Rough figures, taken from calculations and perturbed at random

Task: estimate the approximate HSE06 result for S on O's site next to Sc on Hf's site in monoclinic HfO2 (space group P21/c) (remark: the host may rearrange around S_O–Sc_Hf(+7); S_O–Sc_Hf(+7) may not be converged; S_O(+8) may not be converged; the host may rearrange around Sc_Hf(+1); a level of S_O–Sc_Hf may be missing).
Answer: pair binding energy (positive means attraction) for Fermi level at the host's own trapped hole's level 1.21 eV

Task: estimate the approximate HSE06 result for B on Si's site next to a vacancy of C in 4H-SiC (space group P63mc).
Answer: pair binding energy (positive means attraction) for neutral pair from neutral constituents 3.31 eV